Machine-learning estimates, not calculations

formula  space group  case  method  remark  result
α-Al2O3  -  La–Be complex (La_Al–Be_Al)  ML-estimated HSE06  -  binding energy (positive if they attract) (Be_Al(-1) + La_Al(0) → Be_Al–La_Al(-1)) 0.38 eV
monoclinic Ga2O3  -  Cu–Ba complex (Cu_Ga–Ba_Ga)  ML-predicted HSE06  shallow levels aren't counted  transition level below conduction band (-1/-2) 1.9 eV
monoclinic ZrO2  -  interstitial S diffusion, charge state 0  estimated r2SCAN  -  migration barrier 1.8 eV
monoclinic HfO2  -  N–Sn complex (N_i–Sn_Hf)  surrogate HSE06  -  binding energy (positive if they attract) (Sn_Hf(-2) + N_i(-3) → Sn_Hf–N_i(-5)) -0.76 eV
4H-SiC  No. 186  substitutional vanadium impurity at the Si site paired with a substitutional Te impurity at the C site  surrogate HSE06  shallow levels aren't counted  transition level above valence band (+3/+2) 0.27 eV
cubic GaAs  -  O–Ti complex (O_i–Ti_Ga)  ML-estimated HSE06  -  binding energy (positive if they attract) (between neutral defects) 0.3 eV
cubic GaP  -  vacancy–Hf complex (V_P–Hf_Ga)  ML-estimated HSE06  -  binding energy (positive if they attract) (Hf_Ga(+1) + v_P(+1) → Hf_Ga–v_P(+2)) 0.04 eV
diamond cubic Si  No. 227  Cu–La complex (Cu_i–La_Si)  ML-HSE06  -  binding energy (positive if they attract) (La_Si(+1) + Cu_i(+1) → La_Si–Cu_i(+2)) 0.42 eV